Properties predicted by machine learning for materials that may not exist.

When Mg2Zn2Bi3P2Ir3 (space group Pm) is calculated with ML-r²SCAN, the abs. cross section per particle volume (small sphere in water, 700–1350 nm) is 5.2 μm²/μm³. We ran ML-r²SCAN on Sc2Zr6CoRu intermetallic (space group Fm-3m) and found that its cohesive energy is 5.4 eV per atom. When barium calcium zinc fluoride (BaCaZn2F8) (space group I-4) is calculated with ML-r²SCAN, the phonon free energy Fph(1000 K) is -335 meV atom⁻¹. We ran ML-r²SCAN on ruthenium niobium silicide (Ru2NbSi3) (space group P-3m1) and found that its interband ε2 at 3 eV is 16. We ran ML-r²SCAN+rVV10 on Co(0001) on Ti-terminated 312 MAX-type Ti3AlC2(0001) (remark: this method failed a lab check) and found that its interfacial work of adhesion (bounded above by 2γ of the metal) is 4.8 J m⁻². We ran ML-r²SCAN on Cu2ZrPt4Sn3 intermetallic (space group P-4m2) and found that its mass per unit volume is 13 g/cc. We ran ML-r²SCAN+rVV10 on Ca6N2Se3 (space group R-3c) and found that its CB1–CB2 separation is 0.2 eV. We ran ML-r²SCAN + spin-orbit coupling on GdOCl (gadolinium oxychloride) (space group Pmmn) and found that its valence-band spin-splitting constant is 0.000 eV Å.